K$_{0.9}$Rb$_{0.1}$NdTe$_4$ is described by an ML-estimated bandgap of 1.01 eV.

yeah Na2Ge(AsSe3)2 has an ML-estimated band gap of 1.88 eV

Rb$_2$SrNb$_2$O$_7$ -> ML-estimated band gap: 3.49 eV

pretty sure the ML-estimated band gap of Cs$_2$As$_3$Br$_{11}$ is 3.0 eV